Surrogate-model predictions (not calculations):

* Ta3Ti3N (space group Fd-3m), N migration by the vacancy mechanism, path: the easiest: ML-r2SCAN on a learned potential's paths migration barrier 3.3 eV
* TaO (space group Fd-3m), Ta migration by the vacancy mechanism, path: the easiest: ML-r2SCAN on a learned potential's paths migration barrier 2.5 eV
* orthorhombic Ga3TaO7 (space group Cmcm), vacancy-mediated Ga self-diffusion, ion charge: 3, path: the easiest: ML-r2SCAN on a learned potential's paths migration barrier 1.3 eV
* hexagonal RaPd4O9 (space group P-6c2), Ra hopping between interstitial positions, ion charge: 2, path: the easiest: ML-r2SCAN on a learned potential's paths migration barrier 1.9 eV
* monoclinic Rb2Mn12Sb7 (space group P21/c), vacancy-mediated Sb self-diffusion, path: the easiest: ML-r2SCAN on a learned potential's paths migration barrier 1.0 eV
* tetragonal In2SnO4 (space group P4122), vacancy-mediated In self-diffusion, ion charge: 2, path: the easiest: ML-HSE06 on a learned potential's paths migration barrier 1.0 eV
* cubic Ca6Mn3Fe2Sb5O24 (space group I-43m), vacancy-mediated Sb self-diffusion, ion charge: 1, path: the easiest: ML-r2SCAN+U on a learned potential's paths migration barrier 2.2 eV
* rhombohedral Y2H4S (space group R-3m), Y hopping between interstitial positions, ion charge: 1, path: the easiest: ML-r2SCAN on a learned potential's paths migration barrier 1.8 eV
* cubic CaO (space group Fm-3m), vacancy-mediated Ca self-diffusion, ion charge: 2, path: the easiest: ML-HSE06 on a learned potential's paths migration barrier 2.0 eV
* triclinic C10H12N2OS2 (space group P-1), vacancy-mediated H self-diffusion, ion charge: 2, path: the easiest: ML-HSE06 on a learned potential's paths migration barrier 0.7 eV
* triclinic LaGa7Co8N16 (space group P1), vacancy-mediated N self-diffusion, ion charge: -3, path: the easiest: ML-HSE06 on a learned potential's paths migration barrier 1.4 eV
* rhombohedral Pt3S4 (space group R-3m), S hopping between interstitial positions, path: the easiest: ML-r2SCAN on a learned potential's paths migration barrier 0.7 eV
* trigonal La6Ge2VS14 (space group P3), vacancy-mediated vanadium self-diffusion, ion charge: 1, path: the easiest: ML-HSE06 on a learned potential's paths migration barrier 1.9 eV
* cubic La2Ti2O7 (space group Fd-3m), vacancy-mediated La self-diffusion, ion charge: 3, path: the easiest: ML-r2SCAN on a learned potential's paths migration barrier 2.4 eV
* orthorhombic BaYAgSe3 (space group Cmcm), Ag hopping between interstitial positions, ion charge: 1, path: the easiest: ML-HSE06 on a learned potential's paths migration barrier 0.5 eV
* monoclinic Hf2SiPtC (space group Cm), vacancy-mediated Hf self-diffusion, path: the easiest: ML-r2SCAN on a learned potential's paths migration barrier 3.1 eV
* rhombohedral Sr4CeO6 (space group R-3c), vacancy-mediated Sr self-diffusion, ion charge: 2, path: the easiest: ML-r2SCAN on a learned potential's paths migration barrier 1.3 eV
* orthorhombic Ba2MgS3 (space group Pnma), Mg hopping between interstitial positions, ion charge: 2, path: the easiest: ML-HSE06 on a learned potential's paths migration barrier 0.7 eV
* Be3(LuH4)3(LuO3) (space group Cmc21), Be migration by the vacancy mechanism, charge: 2, path: the easiest: ML-r2SCAN on a learned potential's paths migration barrier 1.6 eV
* Zr5As4 (space group P63/mcm), Zr migration by the interstitial mechanism, path: the easiest: ML-r2SCAN on a learned potential's paths migration barrier 1.0 eV
* hexagonal Hf9Ru4Se (space group P63/mmc), Se hopping between interstitial positions, path: the easiest: ML-r2SCAN on a learned potential's paths migration barrier 2.1 eV
* full-Heusler Li2TlBi, vacancy-mediated Li self-diffusion, path: the easiest: ML-r2SCAN on a learned potential's paths migration barrier 0.4 eV
* orthorhombic Zr5ZnSn3 (space group Pmm2), vacancy-mediated Zr self-diffusion, path: the easiest: ML-r2SCAN on a learned potential's paths migration barrier 1.5 eV
* tetragonal PbSnO3 (space group I4/mmm), vacancy-mediated Pb self-diffusion, ion charge: 2, path: the easiest: ML-HSE06 on a learned potential's paths migration barrier 2.4 eV